According to ML-r2SCAN+rVV10, Bi2Se6O21 (P213) has a speed of sound (longitudinal) of 3.43 km/s.